Q: What does ML-r²SCAN+rVV10 give for SrHBr(001) (P4/nmm) on top of InSb(110) (F-43m) (remark: this method failed a lab check)?
A: The work of separation is 0.20 J m⁻².